Wherever a method is named below, the value is a machine-learned estimate of what it would give, not a calculation or measurement. Some random noise has been added.

Property: dopant segregation energy; system: the zinc-on-Si substitution at the interface between a-B0.9Hf0.1O1.55 and Si(001) (remark: an idealized interface; a learned potential made the glass); estimated r2SCAN value: about -0.8 eV.
Here the interface segregation energy (lowest-energy interface site minus semiconductor bulk site) for a single bismuth atom replacing Ge at the interface of ZrC on Ge(110) (remark: an idealized interface) is given by estimated r2SCAN as about -1.23 eV.
With the estimated r2SCAN functional, the best-site segregation energy (interface minus semiconductor interior) for the cobalt interstitial at an interface site in the ZrW2/Si(110) stack (remark: an idealized interface) works out to about -2.0 eV.
Applied to substitutional antimony at the interface between Sb (arsenic type) and Ge(001) (remark: an idealized interface), estimated r2SCAN gives the dopant segregation energy as about -0.4 eV.
Estimated r2SCAN | an extra zirconium atom between lattice sites at the plane of contact between HfSi and Ge(110) (remark: an idealized interface) | segregation energy (negative when the best interface site is more stable than a site inside the semiconductor) | -2.3 eV
For a system consisting of the Sc_i defect at the plane of contact between Ta2C and Si(001) (remark: an idealized interface), the estimated r2SCAN best-site segregation energy (interface minus semiconductor interior) is about -2.31 eV.
For a system consisting of the Ag/SiGe(001) heterointerface hosting an extra niobium atom between lattice sites (remark: an idealized interface), the estimated r2SCAN segregation energy (dopant energy at the best interface site minus that inside the semiconductor) is -1.0 eV.
If estimated r2SCAN is used for substitutional selenium at the junction of ZrCu5 and Si(111) (remark: an idealized interface), the resulting dopant segregation energy (positive if the dopant prefers the semiconductor interior to every interface site) is -1.9 eV.
In the case of a single tungsten interstitial at an interface site in the CoSi/Si(111) stack (remark: an idealized interface), the bulk-to-interface transfer energy (dopant energy at the best interface site minus that in the semiconductor) from estimated r2SCAN is -2.08 eV.
This section concerns an interface between Mo8P5 (relaxed from COD 1527600) and Si(111) containing interstitial ruthenium (remark: an idealized interface), whose dopant segregation energy (positive if the dopant prefers the semiconductor interior to every interface site) in estimated r2SCAN is -1.8 eV.
